Estimates for ideal, clean interfaces

At the estimated r²SCAN+rVV10 level, Sc (0001) on rock salt-structured NaF (110) (remark: this method failed a lab check: a work of adhesion's change between two substrates) shows a work of separation (WoS) of 1 J m-2.
At the estimated r²SCAN+rVV10 level, AlGaN2 (110) [wurtzite (10-10)]/CaAl4O7 (11-1) shows a work of interfacial separation of 2.9 J m-2.
According to estimated r²SCAN+rVV10, HoHg (111)/Ag3Sn (100) has a work of interfacial separation of 2 J m-2.
According to estimated r²SCAN+rVV10, GaAs (111)B/RbYS2 (0001) has a work of interfacial separation of 0.6 J m-2.
At the estimated r²SCAN+rVV10 level, Pm-3m TiTc(110) on Cmc21 Zn2PN3(100) (remark: this method failed a lab check: work of separation) shows a work of interfacial separation of 2.2 J m-2.
According to estimated r²SCAN+rVV10, SrHg (110)/Na2O (110) (remark: this method failed a lab check: work of separation) has a work of interfacial separation of 1.4 J m-2.
At the estimated r²SCAN+rVV10 level, Sr (0001)/Nb2AlC (0001) shows a work of interfacial separation of 2.1 J m-2.
According to estimated r²SCAN+rVV10, BaAu2P4 (001)/HfSiO4 (101) has a work of interfacial separation of 1 J m-2.
At the estimated r²SCAN+rVV10 level, δ-NbN (100)/ZrRh3 (100) shows a work of interfacial separation of 3.4 J m-2.
According to estimated r²SCAN+rVV10, Fm-3m Al(111) on P6/mmm ThNi2(10-11) has a work of interfacial separation of 2.9 J m-2.
According to estimated r²SCAN+rVV10, Mo3Ge (111)/Co2FeAl (111) has a work of interfacial separation of 5.3 J m-2.
According to estimated r²SCAN+rVV10, Sn (100)/CdGeAs2 (101) (remark: this method failed a lab check: work of separation) has a work of interfacial separation of 0.5 J m-2.